Rough figures, taken from calculations and perturbed at random.

The approximate DFT-HSE06 data give the binding energy (positive if they attract) (between neutral defects) for a pair made of a Zn-on-Ga antisite defect and a Hf-for-In substitution in monoclinic InGaZnO4 (No. 10, long-range-ordered alloy) as about 2.97 eV.
Within the approximate DFT-HSE06 approximation, the binding energy (positive if they attract) (between neutral defects) for a pair made of a Sr-for-Zr substitution and a Mg-for-Zr substitution in monoclinic ZrO2 (No. 14) (remark: the host may rearrange around Mg_Zr–Sr_Zr(0); the host may rearrange around Sr_Zr(0)) takes the value about 0.8 eV.
With approximate DFT-HSE06, the binding energy (positive if they attract) (between neutral defects) for a pair made of a vacant O site and a Nb-for-Ti substitution in anatase TiO2 is about -0.3 eV.
With the approximate DFT-HSE06 functional, the binding energy (positive if they attract) (between neutral defects) for a vacancy of O next to a vacancy of Si in HfSiO4 (I41/amd) (remark: v_O–v_Si can rearrange into a lower defect; v_Si(0) can rearrange into a lower defect; v_Si can rearrange into a lower defect) works out to 5.9 eV.
Entry for a pair made of a La-for-Sr substitution and an Al-for-Ti substitution in tetragonal SrTiO3 (No. 140) (remark: sensitive to the host's soft mode; the perfect host can distort, which the reference lacks): approximate DFT-HSE06 binding energy (positive if they attract) (between neutral defects) = about 3.37 eV.
In the case of a pair made of a vacant Sr site and a vacant O site in tetragonal SrTiO3 (remark: sensitive to the host's soft mode; the perfect host can distort, which the reference lacks; the host may rearrange around v_Sr(0)), the binding energy (positive if they attract) (between neutral defects) from approximate DFT-HSE06 is 5.77 eV.
The predicted binding energy (positive if they attract) (between neutral defects) for a pair made of a B-for-Ga substitution and a B-for-Ga substitution in GaAs, using approximate DFT-HSE06, is about -0.6 eV.
We consider Mg on Ti's site next to a vacancy of Sr in tetragonal SrTiO3 (I4/mcm) (remark: sensitive to the host's soft mode; the perfect host can distort, which the reference lacks; the host may rearrange around Mg_Ti–v_Sr(0); the host may rearrange around Mg_Ti(0); the host may rearrange around v_Sr(0)), for which the approximate DFT-HSE06 binding energy (positive if they attract) (between neutral defects) is 0.87 eV.
The approximate DFT-HSE06 number for the binding energy (positive if they attract) (between neutral defects) of a pair made of a vacant O site and a vacant Hf site in hafnon (HfSiO4) is about 6.0 eV.
In the approximate DFT-HSE06 description of a pair made of a Zr-for-Al substitution and a Ga-for-Al substitution in sapphire (Al2O3), the binding energy (positive if they attract) (between neutral defects) is 0.6 eV.
